At the ML-r2SCAN level, monoclinic As3FrZn4 in P2_1 shows a hole mass of 0.57 m_e.
According to ML-r2SCAN, RaTcF6 in R-3m has a hole mass of 21.2 m_e.
According to ML-r²SCAN+rVV10, averaged at 300 K, monoclinic O20PbSn9 in P2/c has a mean hole mass of 2.94 mₑ.
According to ML-r²SCAN+rVV10, triclinic C15H17I3O4 in P-1 has a hole mass of 5.5 m_e.
At the ML-r²SCAN+rVV10 level, monoclinic ClCs2HO in P2_1/m shows a hole mass of 10.3 m_e.
According to ML-r2SCAN, monoclinic BiO5Pa in C2 has a hole mass of 2.02 m_e.
According to ML-r²SCAN+rVV10, tetragonal Br5Ca2Fr3I2 in I4/mmm has a hole mass of 3.6 m_e.
At the ML-r2SCAN level, KAl3Zn3P14 in Pnn2 shows a hole mass of 0.99 m_e.